Estimated by a model fitted to DFT

Calculations on tetragonal TiSb2(112)/hexagonal LaCu2(0001) with ML-predicted r²SCAN+rVV10 yield a work of separation of 2.02 J/m².
With ML-predicted r²SCAN+rVV10, we obtain for orthorhombic VB(010)/tetragonal InBi(001) a work of separation of 2.49 J/m².
With ML-predicted r²SCAN+rVV10, we obtain for cubic Rb2Se(110)/tetragonal AlInP2(100) [zincblende (110)] a work of separation of 0.78 J/m².
With ML-predicted r²SCAN+rVV10, we obtain for fcc Al(111)/trigonal Sm2O2Se(01-11) (remark: this method failed a lab check: work of separation) a work of separation of 1.01 J/m².
Calculations on Pd(111) on TiSi-ended Ti5Si3(10−11) (Mn5Si3 structure) with ML-predicted r²SCAN+rVV10 (remark: this method has passed no lab check, and failed one on pairs that react) yield a work of separation of 4.54 J/m².
Calculations on tetragonal MnIr(101)/β-BeO2H2(011) with ML-predicted r²SCAN+rVV10 (remark: this method failed a lab check: work of separation) yield a work of separation of 0.78 J/m².
With ML-predicted r²SCAN+rVV10, we obtain for Cmcm TaB(010) on Pnma TiB(101) a work of separation of 5.01 J/m².
With ML-predicted r²SCAN+rVV10, we obtain for L21 Co2MnAl(111)/tetragonal Ag2BaGeS4(100) (remark: this method failed a lab check: work of separation) a work of separation of 2.06 J/m².
Calculations on fluorite-type PrH2(110)/cubic V3Si(110) with ML-predicted r²SCAN+rVV10 yield a work of separation of 2.68 J/m².
Calculations on B2 TbMg(111)/antifluorite K2S(111) with ML-predicted r²SCAN+rVV10 (remark: this method failed a lab check: work of separation) yield a work of separation of 0.86 J/m².
Calculations on hexagonal Tb(10-11)/hexagonal Pd2Si(10-10) with ML-predicted r²SCAN+rVV10 yield a work of separation of 3.73 J/m².
With ML-predicted r²SCAN+rVV10, we obtain for tetragonal TaO2(100)/cubic FeNi3(110) a work of separation of 1.99 J/m².
With ML-predicted r²SCAN+rVV10, we obtain for orthorhombic CaCl2(010)/tetragonal Zr3GeO8(001) a work of separation of 0.58 J/m².
Calculations on antifluorite K2Te(111)/orthorhombic LaGaO3(110) with ML-predicted r²SCAN+rVV10 yield a work of separation of 0.67 J/m².
Calculations on cubic YPt3(100)/hexagonal WC(11-20) with ML-predicted r²SCAN+rVV10 yield a work of separation of 4.44 J/m².
Calculations on orthorhombic Ti3B4(001)/hexagonal AuSn(10-10) with ML-predicted r²SCAN+rVV10 yield a work of separation of 2.67 J/m².
With ML-predicted r²SCAN+rVV10, we obtain for L12 CuAu3(110)/cubic YB6(110) a work of separation of 2.86 J/m².
With ML-predicted r²SCAN+rVV10, we obtain for hexagonal Ru(10-10)/rutile IrO2(110) a work of separation of 3.2 J/m².
Calculations on antiperovskite Na3OCl(110)/orthorhombic GeSe(001) with ML-predicted r²SCAN+rVV10 yield a work of separation of 0.75 J/m².
With ML-predicted r²SCAN+rVV10, we obtain for L21 Co2FeAl(111)/cubic LaSn3(100) a work of separation of 3.32 J/m².
Calculations on I4/mcm W5Si3(100) on I41/amd LuVO4(110) with ML-predicted r²SCAN+rVV10 (remark: this method failed a lab check: work of separation) yield a work of separation of 1.26 J/m².
With ML-predicted r²SCAN+rVV10, we obtain for cubic SrTe(100)/orthorhombic TlI(001) a work of separation of 0.43 J/m².
Calculations on I4/mcm Mo5Si3(101) on P63/mmc Er(0001) with ML-predicted r²SCAN+rVV10 yield a work of separation of 3.53 J/m².
With ML-predicted r²SCAN+rVV10, we obtain for Im-3m Nb(111) on P6/mmm TaB2(0001) a work of separation of 5.62 J/m².
With ML-predicted r²SCAN+rVV10, we obtain for Im-3m Ta(100) on Pm-3m TiRu(100) a work of separation of 4.82 J/m².
With ML-predicted r²SCAN+rVV10, we obtain for I41/amd MoB(001) on Pnma YF3(010) (remark: this method failed a lab check: work of separation) a work of separation of 0.41 J/m².
With ML-predicted r²SCAN+rVV10, we obtain for Fm-3m ZrN(100) on P42/mnm ZnF2(100) (remark: this method failed a lab check: work of separation) a work of separation of 1.88 J/m².
Calculations on trigonal TiSe2(0001)/triclinic Te3SeO8(001) with ML-predicted r²SCAN+rVV10 (remark: this method failed a lab check: work of separation) yield a work of separation of 0.22 J/m².
Calculations on Pb(111) on CaTiO3(001) (orthorhombic perovskite structure) with ML-predicted r²SCAN+rVV10 (remark: this method failed a lab check: a work of adhesion's change between two substrates) yield a work of separation of 0.41 J/m².
With ML-predicted r²SCAN+rVV10, we obtain for fcc Ag(110)/monoclinic Nb2Se3(10-1) a work of separation of 0.97 J/m².
Calculations on CrB-type NiB(111)/trigonal Sb2Te(0001) with ML-predicted r²SCAN+rVV10 yield a work of separation of 1.04 J/m².
Calculations on P-3m1 TiTe2(0001) on R-3 CrBr3(0001) with ML-predicted r²SCAN+rVV10 (remark: this method failed a lab check: work of separation) yield a work of separation of 0.28 J/m².